Approximate values from a learned model for real and hypothetical materials (not calculations)

At the ML-r2SCAN+U and HSE06 level, Tl3MnV2F9 [P-3m1] shows an ε∞ of 3.21.
At the ML-r2SCAN level, Bi2Ge3Te6 [P1, No. 1] shows an estimated E_gap of 0.44 eV.
According to ML-r2SCAN, the PdIn/ZnS(110) interface has a specific interface energy γi of 0.99 J/m².
According to ML-r2SCAN+rVV10 with HSE06 band edges, a Ta2O5(100) [C2/c]/Cs2TeCl6(111) [Fm-3m] heterostructure has a hole barrier from Ta2O5 into Cs2TeCl6 of -1.26 eV.
At the ML-HSE06 level, substitutional N on the O site in BiOF [Pnma, No. 62] (remark: further charges may be stable) shows an acceptor level (0/-1) above Ev of 1.34 eV.
At the ML-r2SCAN with HSE06's shift level, non-crystalline Si0.66Al0.34O0.953N0.584 (remark: a learned potential made the glass; this method failed a lab check) shows an estimated Tauc optical gap of 5.38 eV.
At the ML-r2SCAN level, a pair of Al_B and B_Al antisite defects in Ba2AlB3 [P-62m, No. 189] (charge: 0) shows a total energy change on exchanging the positions of two nearby atoms of 2.07 eV.
According to ML-r2SCAN, a pair of Fe_Pt and Pt_Fe antisite defects in Y4Fe2Si8Ni7Pt7 [R3m, No. 160] (charge: 0) has a total energy change on exchanging the positions of two nearby atoms of 0.01 eV.
According to ML-r2SCAN+rVV10, 2L-AgBiP2Te6 (remark: this method failed a lab check) has a work of separation W_sep of 0.297 J/m².
According to ML-HSE06+SOC, Al0.625Ga0.375As/Zn0.875Mg0.125S0.375Se0.5Te0.125 on GaAs(001) (remark: this method failed a lab check) has a hole barrier from Al0.625Ga0.375As into Zn0.875Mg0.125S0.375Se0.5Te0.125 of 0.62 eV.
At the ML-r2SCAN+rVV10 level, Rb2Ba15Ca3S19 [I4mm, No. 107] shows an effective mass of electrons of 0.53 m₀.
At the ML-HSE06 level, Pb2TiO3 [P-3, No. 147] shows an estimated E_gap of 0.00 eV.
According to ML-r2SCAN+rVV10, Ibam SiSe2(010) on Pna21 ZnGeN2(010), fit 2 (remark: this method failed a lab check) has a W_sep of 0.33 J/m².
At the ML-r2SCAN level, NiPd6Pt [Pmn21] shows a Drude plasma frequency of 4.68 eV.
According to ML-r2SCAN, BaNi5P3 [Cmcm, No. 63] has a bulk modulus B of 143 GPa.
According to ML-r2SCAN+rVV10, ZnSiSe2 [P3m1] has an estimated E_gap of 1.00 eV.